Properties predicted by machine learning for materials that may not exist.

ML-r²SCAN gives Y₆Mg₂GeIrO₈ (space group F4̄3m, #216) (remark: without LO-TO splitting) a highest-frequency Γ mode without LO–TO splitting of 572 cm⁻¹.